(001) IrLa2Si3 surface [Fmmm]; ML-RPBE; adsorption energy of Cl by RPBE: -2.57 eV
VBi2O5 [Pbcn]; ML-HSE06; estimated band gap: 2.35 eV
AlTi4PN2 [P63/mmc]; ML-r²SCAN; phonon-limited resistivity at 300 K: 42.6 μΩ cm
NiAl(110)/SnSe2 monolayer; ML-r2SCAN+rVV10; unrelaxed work of separation: 4.49 J/m²
PaNbAl3In3O14 [Cmcm]; ML-r²SCAN; hole mass: 2.16 m_e
Pt3W on amorphous HfO2 with 2 O/nm² between them; ML-r²SCAN (remark: a learned potential made the glass; this method failed a lab check); effective work function: 4.93 eV
ZnCaO2 [I-42d], (112) surface; ML-r²SCAN; surface energy: 1.04 J/m²
NbS/Ge(110); ML-r2SCAN with HSE06 band edges (remark: this method failed a lab check); electron barrier: 0.49 eV
monolayer SnSe2 on NbSe2; ML-r2SCAN+rVV10; unrelaxed work of separation: 0.25 J/m²
(111) Ca2Sc2O surface [Fd-3m]; ML-r2SCAN+rVV10; work function: 3.33 eV
KNbO3/Ag0.5Na0.5TaO3 heterojunction (substrate: BaSn0.5Ge0.5O3(001)); an ML model of a dielectric-dependent hybrid+SOC (remark: this method failed a lab check); electron barrier from the first layer into the second: 0.90 eV
AuSn2Ga [R-3m]; ML-r2SCAN+rVV10; formation energy: 0.00 eV per atom
TaFe2Ge [P4/mmm], paired Ta-on-Ge and Ge-on-Ta antisites, charge: 0; ML-r²SCAN; energy to exchange two nearby atoms: 1.25 eV
K2MnSiO4 [Pc]; ML-r2SCAN, with HSE06's ε∞; static dielectric constant: 7.3
amorphous Al2O3–SiO2–B2O3 (43.4 mol% Al2O3, 52.9 mol% SiO2, 3.7 mol% B2O3); ML-r²SCAN (remark: a learned potential made the glass); static dielectric constant: 6.26
(112) Sn6IrPt3 surface [I4/mmm]; ML-r²SCAN; work function: 4.45 eV